Surrogate-model predictions

ML-r2SCAN+rVV10 gives SrUO4(01-12) covered by BaPdS2(110) a W_sep of 0.71 J m-2.
ML-r2SCAN+rVV10 predicts that PtSn(10-10) covered by LaH2(110) has a W_sep of 2.08 J m-2.
ML-r2SCAN+rVV10 predicts that YNiBi(100) covered by Ta3B2(100) (remark: this method failed a lab check: work of separation) has a W_sep of 3.44 J m-2.
ML-r2SCAN+rVV10 gives RbF(100) covered by LaRh2(100) (remark: this method failed a lab check: work of separation) a W_sep of 0.64 J m-2.
ML-r2SCAN+rVV10 gives SrSnO3(010) covered by Sn(100) (remark: this method failed a lab check: work of separation) a W_sep of 1.1 J m-2.
ML-r2SCAN+rVV10 predicts that RuAl2(001) covered by Li(100) (remark: this method failed a lab check: work of separation) has a W_sep of 1.72 J m-2.
ML-r2SCAN+rVV10 predicts that RbCaF3(110) covered by YbHg(111) (remark: this method failed a lab check: work of separation) has a W_sep of 0.93 J m-2.
ML-r2SCAN+rVV10 predicts that NaF(100) covered by Nb21S8(100) (remark: this method failed a lab check: work of separation) has a W_sep of 0.67 J m-2.
ML-r2SCAN+rVV10 gives a Ca(111)/YB6(111) stack (remark: this method has passed no lab check, and failed one on pairs that react) a W_sep of 1.7 J m-2.
ML-r2SCAN+rVV10 predicts that ε-GaSe(0001) covered by ZnCl2(010) has a W_sep of 0.22 J m-2.
ML-r2SCAN+rVV10 predicts that HfIr3(110) covered by LaZn5(0001) has a W_sep of 4.2 J m-2.
ML-r2SCAN+rVV10 predicts that I-42d CuGaS2(110) on P3121 Te(10-10) has a W_sep of 0.38 J m-2.
ML-r2SCAN+rVV10 gives P6/mmm LaCu2(10-11) on Pnma BaCu2Se2(100) (remark: this method failed a lab check: work of separation) a W_sep of 2.54 J m-2.
ML-r2SCAN+rVV10 predicts that Ti3Se4(10-10) covered by Ta5N6(10-10) has a W_sep of 2.54 J m-2.
ML-r2SCAN+rVV10 gives Cu2ZnGeSe4(101) covered by SrH2(011) a W_sep of 1.04 J m-2.
ML-r2SCAN+rVV10 predicts that PrMg(110) covered by Cu3Ge(001) has a W_sep of 2.27 J m-2.